Estimates, from a fitted model

For each compound: ML-estimated refractive index n; ML-estimated Debye temperature [K]; ML-estimated band-gap energy [eV]; ML-estimated highest phonon frequency [cm^-1]
Rb$_{0.9}$Na$_{0.1}$AlS$_{2}$O$_{8}$: 1.5 410 7.98 1264
Sr$_{6}$Cr$_{3}$P$_{5}$O$_{23}$: 1.7 440 3.27 1129
Zn$_{2}$IrSe$_{4}$: 3.1 230 0.99 252
Y$_{2}$PdO$_{4}$: 2.3 450 1.30 625
RbFeH$_{24}$Se$_{2}$O$_{20}$ (No. 205): 1.5 310 3.66 3031
BRhO$_{3}$: 2.5 640 2.46 1232
SrMg(SiO3)2: 1.7 590 7.65 1084
GaTi$_{2}$HO$_{6}$: 2.2 580 3.61 1608